Machine-learning estimates, not calculations

ML-estimated r2SCAN+rVV10 predicts that P-62m Pd2Ge(10-10)/P4/nbm BaAl2Te4(100) (remark: this method failed a lab check: work of separation) has an interface separation energy of 0.78 J/m^2.

ML-estimated r2SCAN+rVV10 predicts that P6_3/mcm Zr5Al3C(0001)/Pm-3m TmAu(111) has an interface separation energy of 3.14 J/m^2.